# Estimates from a network trained on simulations for known or invented materials

compound  space group  theory  interband ε2 (5 eV)
RuAg$_3$S$_4$  I$\bar{4}$2m, No. 121  ML-r²SCAN  3.65
In$_3$CuPdSc$_3$  P$\bar{6}$, No. 174  ML-r²SCAN  8.5
SrPbSiIn2  P4/nmm  ML-r²SCAN  4.59
Zn$_4$AuNi$_2$  Cmmm, No. 65  ML-r²SCAN  5.79
MgIn8Sn3Pd9Pt27  Pmmm  ML-r²SCAN  6.10
PdSiP  C2/m, No. 12  ML-r²SCAN  11.6
Au$_6$Cu  P4/mmm, No. 123  ML-r²SCAN  4.76
Rh2NiGa  P4/mmm  ML-r²SCAN  6.33
ErAsSe  P4/nmm, No. 129  ML-r²SCAN  10.7
LaAuSb2  P4/mmm  ML-r2SCAN+rVV10  7.32
Ru$_3$In$_2$  P$\bar{4}$m2, No. 115  ML-r²SCAN  8.7
In$_3$Sn$_5$La$_2$  Ibam, No. 72  ML-r²SCAN  5.17
Ag$_3$SrAs$_2$  Pmm2, No. 25  ML-r²SCAN  6.84
ordered Hf$_{0.5}$Ti$_{0.5}$Au$_3$  C2/m, No. 12  ML-r²SCAN  9.7
ZnAuYb  Pnma, No. 62  ML-r²SCAN  4.99
CuCdGe3As5  P1  ML-r2SCAN+rVV10  11.1
Ba$_6$Al$_4$ZnGa$_8$Ge$_9$Rh$_2$  Fm$\bar{3}$m, No. 225  ML-r²SCAN  7.38
InRu$_4$Hf$_5$  Cc, No. 9  ML-r²SCAN  13.4
Cr$_4$P$_3$O  Cmmm, No. 65  ML-r²SCAN  9.1
Ba$_4$Ir  P2$_1$/c, No. 14  ML-r²SCAN  2.28
Au$_7$Pt$_5$Sr  Imm2, No. 44  ML-r²SCAN  5.66
SnTi$_4$Sc  I4mm, No. 107  ML-r²SCAN  7.26
Zr3NiRu2Zn2Bi  Amm2  ML-r²SCAN  10.0
ordered In$_{1.75}$Al$_{0.25}$Au  P$\bar{3}$m1, No. 164  ML-r²SCAN  2.71
Sc4IrIn3  Im-3m  ML-r²SCAN  10.4
Ti$_2$Te$_3$  R$\bar{3}$c, No. 167  ML-r²SCAN  8.5
TlTi3S6  P-3m1  ML-r²SCAN  9.4
CdZnSm  P$\bar{6}$2m, No. 189  ML-r²SCAN  6.49
Ni$_5$Fe$_3$In$_2$Mg$_2$Ca$_6$  P3m1, No. 156  ML-r²SCAN  3.81
AgPo$_2$Se$_2$  C2/c, No. 15  ML-r2SCAN+rVV10  4.89
Ti$_3$Hf$_3$Te$_2$Se$_2$  I4/m, No. 87  ML-r²SCAN  8.6
CaScGe2Au4  Fmmm  ML-r²SCAN  6.46